Approximate values from a learned model for possibly hypothetical materials (not calculations)

crystal	space group	case	method	remark	result
Lu₂Ba₃As₄	C2/c, monoclinic	arsenic vacancy diffusion, ion charge: -3, path: the easiest	ML-r²SCAN+rVV10 on a learned potential's paths	-	Em 1.3 eV
Ir(110) contact to 1L-Bi₂Te₃	-	-	ML-r²SCAN+rVV10 with HSE06 band edges	this method failed a lab check	n-type SBH -0.5 eV
Cu	Fm-3m, cubic	Sn in dilute solid solution	ML-r2SCAN	-	solution energy relative to the elemental solute 0.5 eV
amorphous 59.4MgO–36.5SiO₂–4.2Sc₂O₃ (mol%)	-	-	ML-r2SCAN	a learned potential made the glass	ΔE_form -3.0 eV/atom
HgCu₂SiSe₄	Pmn2₁, orthorhombic	Sb_Si defect, in the growth that favours it most	ML-r²SCAN with HSE06 band edges	further charges may be stable	defect formation enthalpy with the Fermi energy at midgap 1.0 eV
amorphous 63.2HfO₂–19.9ZrO₂–9.4Ta₂O₅–7.6La₂O₃ (mol%)	-	-	ML-r²SCAN+rVV10	a learned potential made the glass	per-atom formation energy -3.6 eV/atom
Rb₂GeAs₂O₈	P-3, trigonal	-	ML-r²SCAN+U	-	predicted band gap 4.0 eV
(110)-oriented AlCrFe surface	I4mm, tetragonal	-	ML-r2SCAN	-	E_vac − EF 4.6 eV
crystalline Os/amorphous ZrO₂, with 2 O/nm² at the interface	-	-	ML-r2SCAN	a learned potential made the glass	rigid work of separation 1.9 J/m²
Y2PbO5	C2/c	-	ML-PBE0	without LO-TO splitting	highest Γ-point phonon frequency 640 1/cm
amorphous 68.7Ta₂O₅–26.1HfO₂–5.2Nb₂O₅ (mol%)	-	-	ML-r²SCAN+rVV10	a learned potential made the glass	per-atom formation energy -3.1 eV/atom
amorphous Sn74Co17Si9 oxide	-	-	ML-r2SCAN	a learned potential made the glass	static relative permittivity 14
Ca₆Ni₇B₄Pd₇	R-3m, rhombohedral	-	ML-r2SCAN	-	heat of formation -0.5 eV/atom
monolayer Bi2Te3 on Zr(0001)	-	-	ML-r²SCAN+rVV10	-	unrelaxed W_sep 3.5 J/m²
Pt(111)/CeO₂(110)	-	-	ML-r²SCAN+rVV10 with HSE06 band edges	-	n-type SBH 1.2 eV
β-Sc₂O₃/β-Al₀.₅In₀.₂₅Ga₁.₂₅O₃ interface, (010) orientation, at the in-plane lattice constant of β-Al₀.₂₅Ga₁.₇₅O₃	-	-	an ML model of a dielectric-dependent hybrid+SOC	this method failed a lab check	valence band lineup (β-Sc₂O₃ measured from β-Al₀.₅In₀.₂₅Ga₁.₂₅O₃) 0.0 eV